Predictions of a model fitted to DFT for possibly hypothetical materials (not calculations)

When a (10-10)-oriented Hf4AlC2S surface in P-6m2, #187 is calculated with ML-DFT-r2SCAN, the directionally averaged tensile surface stress is 0.93 N/m.